Predictions of a model fitted to DFT for possibly hypothetical materials (not simulated directly).

Crystal; Symmetry; Functional; Effective mass (holes) [mₑ]
ZnK2Br4; #14; ML-r2SCAN+rVV10; 3.3
FeRbCs2F6; #225; ML-r2SCAN+U; 13.3
C12H10S12Pb3; #15; ML-r2SCAN+rVV10; 4.7
FeK2GeO4; #82; ML-r2SCAN+U; 10.0